# A fitted model's guesses for known or invented materials (not first-principles results)

- CaPd3 (No. 139): ML-r2SCAN meta-GGA vibrational Helmholtz free energy at 100 K 19.0 meV atom⁻¹
- SbCoO3 (P21/m): ML-r2SCAN+rVV10 vibrational Helmholtz free energy at 100 K 61.0 meV atom⁻¹